ML-r2SCAN meta-GGA predicts that Ca3 Mg3 N2 Sb2 [Pnma, no. 62] has an elastic modulus of 122 GPa.
ML-r2SCAN meta-GGA gives Au2 Sc1 Zn1 [P4/mmm, no. 123] an elastic modulus of 81 GPa.